compound, theory, remark, work of interfacial separation [J m-2]
Pnma Ca2Ge(100)/Cc Ga2Se3(010) interface, ML-r²SCAN+rVV10, this method failed a lab check, 1.57
Fm-3m PbF2(111)/Cmcm Ta3N5(001) interface, ML-r²SCAN+rVV10, this method failed a lab check, 1.36